ML-r²SCAN with HSE06's shift gives a-Si27Mg6.8Al2.2O64 (remark: a learned potential made the glass; this method failed a lab check) an estimated Eg (Tauc) of 6.60 eV.

ML-r²SCAN predicts that TiB2/AlP(110) has an interface energy per unit area of 2.14 J/m².

an ML model of a dielectric-dependent hybrid + spin-orbit coupling gives the interface of SrGeO3 with PbGeO3 on K0.5Ag0.5TaO3(001) (remark: this method failed a lab check) an Ec(PbGeO3) - Ec(SrGeO3) of -0.64 eV.

ML-r²SCAN+rVV10 predicts that a-Zr16.2Hf6.9Y6.5Ti4.8O65.6 (remark: a learned potential made the glass) has a tensile modulus of 135 GPa.